{"formula": "Ca2La2Mn2In3Ni5", "sg": "P-31m", "xc": "ML-r2SCAN", "Drude plasma frequency [eV]": 2.70}
{"formula": "Ag₃Cu₃P₂S₈", "sg": "P1", "case": "Au-for-Ag substitution", "xc": "an ML model of the study of a defect (r2SCAN, against HSE06's band edges)", "remark": "further charges may be stable", "formation energy of the defect with the Fermi level at mid-gap, under growth conditions that favour it [eV]": 0.36}
{"formula": "bilayer HfNbS4", "xc": "ML-r2SCAN+rVV10", "remark": "this method failed a lab check", "interfacial work of separation [J/m^2]": 0.325}
{"formula": "KH", "sg": "Fm-3m", "case": "Ba on K's site", "xc": "ML-HSE06", "remark": "further charges may be stable", "acceptor level (0/−) above E_v [eV]": 4.54}
{"formula": "K₂MgCdIn₂S₆", "sg": "P2₁", "xc": "ML-r2SCAN", "mean κ_lat at 300 K with no phonon–isotope scattering (r2SCAN phonon BTE) [W/(m·K)]": 0.93}
{"formula": "GeOS", "sg": "P2₁/c", "xc": "ML-r2SCAN and r2SCAN+rVV10", "ε_inf": 3.90}
{"formula": "K₂ZrSi₂O₇", "sg": "P2₁/c", "case": "pair of K_Si and Si_K antisite defects, charge: 0", "xc": "ML-r2SCAN", "close anti-site pair energy [eV]": 5.71}
{"formula": "Mo(110) on a ZnF₂(110) substrate", "xc": "ML-r2SCAN+rVV10", "remark": "this method failed a lab check", "ideal work of separation (W_sep) [J/m^2]": 1.15}
{"formula": "Cr₂Si", "sg": "Fddd", "xc": "ML-r2SCAN, from the Fermi surface", "average plasma frequency [eV]": 1.62}
{"formula": "amorphous Y₂O₃/La₂O₃-doped HfO₂ (11.4 mol% Y₂O₃ and 2.3 mol% La₂O₃)", "xc": "ML-r2SCAN with HSE06's shift", "remark": "a learned potential made the glass; this method failed a lab check", "predicted optical gap E_opt from Tauc extrapolation [eV]": 5.50}
{"formula": "Zr₄CdN₂(130)", "sg": "Cmcm", "xc": "ML-r2SCAN", "surface energy σ [J/m^2]": 1.61}
{"formula": "Ba₃AlS₅", "sg": "I-4m2", "xc": "ML-HSE06", "predicted bandgap energy [eV]": 0.00}